## amorphous Te-K-In (22 at.% K and 7 at.% In, balance Te)
ML-r2SCAN with HSE06's shift results
remark: a learned potential made the glass; this method failed a lab check
estimated Tauc gap energy E_T: 0.9 eV